Compound, Symmetry, Functional, γ_surf [J/m²]
Pb₃BiP₃O₁₂(010) surface, Cc, ML-r2SCAN, 0.52
GeZnSn(001) surface, Pmmm, ML-r2SCAN, 0.49